Surrogate-model predictions

With ML-r2SCAN+rVV10, we obtain for LiAl$_2$AsSe$_2$ [I$\bar{4}$m2] (temperature: 300) a mean lattice thermal conductivity with one isotope of each element at 300 K by the Boltzmann equation in r2SCAN of 28.8 W/(m K).